Learned estimates of DFT results for materials that may not exist (not calculations):

[ML-r²SCAN] C₁₈H₁₈OZr [P1, no. 1]: r2SCAN band gap without spin-orbit coupling = 3.24 eV
[ML-r²SCAN] HfOF2 [C2221]: r2SCAN band gap without spin-orbit coupling = 5.95 eV
[ML-r²SCAN] Cs3As5O9 [P-1]: r2SCAN band gap without spin-orbit coupling = 3.84 eV
[ML-r²SCAN] FrMgRhF₆ [Imma, no. 74]: r2SCAN band gap without spin-orbit coupling = 1.75 eV
[ML-r²SCAN] ZrPdO4 [C2/c]: r2SCAN band gap without spin-orbit coupling = 1.22 eV
[ML-r²SCAN] RaCa₂Se₃ [Immm, no. 71]: r2SCAN band gap without spin-orbit coupling = 2.34 eV
[ML-r²SCAN] KPbIF₂ [Cmcm, no. 63]: r2SCAN band gap without spin-orbit coupling = 3.88 eV
[ML-r²SCAN] Ca2SbN3 [Cmc21]: r2SCAN band gap without spin-orbit coupling = 1.92 eV